These calculated values have been blurred a little, so none is exact

approximate HSE06 run on diamond cubic Si [Fd-3m], Ge on Si's site next to interstitial N finished: transition level above valence band (+1/0) = 1.06 eV
approximate HSE06 run on cubic Y2O3 [Ia-3], Ca on Y's site next to N on O's site (remark: the host may rearrange around Ca_Y–N_O(+5); Ca_Y–N_O(+5) may not be converged) finished: transition level above valence band (+5/+3) = 0.2 eV
approximate HSE06 run on α-alumina, substitutional N on the O site paired with substitutional Zn on the Al site (NO–ZnAl) finished: transition level above valence band (0/-1) = 2.15 eV
approximate HSE06 run on beta-gallium oxide, substitutional Ti on the Ga site paired with interstitial O (Ti_Ga–Oᵢ) finished: transition level above valence band (+1/-1) = 2.66 eV
approximate HSE06 run on baddeleyite-type hafnium oxide, substitutional Sn on the Hf site paired with the Hf vacancy (SnHf–VHf) (remark: the host may rearrange around Sn_Hf–v_Hf(-2); Sn_Hf–v_Hf(-4) may not be converged; Sn_Hf–v_Hf can rearrange into a lower defect) finished: transition level above valence band (-2/-4) = 1.43 eV
approximate HSE06 run on 2H-molybdenum disulfide [P6₃/mmc, #194], substitutional F on the S site paired with an interstitial H atom (F_S–Hᵢ) finished: transition level above valence band (0/-1) = 0.89 eV
approximate HSE06 run on bixbyite In2O3 [Ia-3], N on O's site next to interstitial F (remark: N_O–F_i(0) can rearrange into a lower defect; the host may rearrange around N_O–F_i(0); N_O–F_i can rearrange into a lower defect) finished: transition level above valence band (0/-1) = 2.43 eV
approximate HSE06 run on monoclinic zirconia, substitutional Y on the Zr site paired with substitutional Y on the Zr site (YZr–YZr) finished: transition level above valence band (0/-2) = 1.42 eV
approximate HSE06 run on 2H-aluminum nitride, substitutional Ge on the Al site paired with substitutional S on the N site (GeAl–SN) finished: transition level above valence band (-1/-2) = 5.14 eV
approximate HSE06 run on rutile tin dioxide, substitutional Zn on the Sn site paired with an interstitial H atom (Zn_Sn–Hᵢ) finished: transition level above valence band (0/-1) = 1.24 eV
approximate HSE06 run on sinoite (disilicon dinitride oxide), substitutional Al on the Si site paired with antisite O on the N sublattice (AlSi–ON) finished: transition level above valence band (+1/0) = -0.43 eV
approximate HSE06 run on beta-silicon nitride [P6₃/m, #176], substitutional O on the N site paired with the N vacancy (ON–VN) finished: transition level above valence band (0/-1) = 4.48 eV
approximate HSE06 run on zinc-blende ZnSe [F-43m], In on Zn's site next to a vacancy of Se finished: transition level above valence band (+1/-1) = 2.62 eV
approximate HSE06 run on quartz (silica) [P3₂21, #154], substitutional As on the Si site paired with substitutional Hf on the Si site (AsSi–HfSi) (remark: As_Si–Hf_Si(-1) has rearranged away from the named sites; the host may rearrange around As_Si–Hf_Si(-1)) finished: transition level above valence band (+1/-1) = 3.98 eV
approximate HSE06 run on 3C-silicon carbide [F-43m, #216], substitutional B on the C site paired with an interstitial H atom (B_C–Hᵢ) finished: transition level above valence band (+1/0) = 0.19 eV
approximate HSE06 run on ordered Hf₀.₅Zr₀.₅O₂ [Pc, #7], substitutional Al on the Hf site paired with substitutional N on the O site (AlHf–NO), compositionally ordered alloy (remark: the host may rearrange around Al_Hf–N_O(+6); Al_Hf–N_O(+6) may not be converged; Al_Hf–N_O(+4) has rearranged away from the named sites) finished: transition level above valence band (+6/+4) = 0.84 eV
approximate HSE06 run on h-boron nitride, substitutional Mg on the B site paired with the B vacancy (MgB–VB) (remark: Mg_B–v_B(-3) may not be converged; Mg_B–v_B(-4) may not be converged; Mg_B–v_B can rearrange into a lower defect) finished: transition level above valence band (-3/-4) = 5.07 eV
approximate HSE06 run on IGZO [P2/m, #10], substitutional F on the O site paired with an interstitial F atom (F_O–Fᵢ), compositionally ordered alloy finished: transition level above valence band (+1/0) = 0.15 eV
approximate HSE06 run on wurtzite GaN [P63mc], In on Ga's site next to interstitial F (remark: In_Ga–F_i(+1) is lower with its parts further apart; In_Ga–F_i can rearrange into a lower defect; the host may rearrange around In_Ga–F_i(+1)) finished: transition level above valence band (+1/-1) = 0.33 eV
approximate HSE06 run on carbon [Fd-3m, #227], monovacancy (VC) finished: transition level above valence band (+1/0) = 0.76 eV
approximate HSE06 run on zircon-type ZrSiO₄, substitutional Al on the Si site paired with substitutional N on the O site (AlSi–NO) (remark: Al_Si–N_O(+6) has rearranged away from the named sites; Al_Si–N_O(+6) may not be converged; Al_Si–N_O(+4) has rearranged away from the named sites) finished: transition level above valence band (+6/+4) = 0.59 eV
approximate HSE06 run on wurtzite ZnO [P63mc], Cu on Zn's site (remark: at or just beyond a band edge in HSE06) finished: transition level above valence band (0/-1) = 2.67 eV
approximate HSE06 run on HfSiO4 [I41/amd], Ti on Hf's site next to a vacancy of Hf (remark: Ti_Hf–v_Hf(-4) may not be converged) finished: transition level above valence band (-2/-4) = 2.22 eV
approximate HSE06 run on ZB gallium arsenide, antisite Ga on the As sublattice paired with the As vacancy (GaAs–VAs) (remark: Ga_As–v_As can rearrange into a lower defect) finished: transition level above valence band (0/-1) = 0.76 eV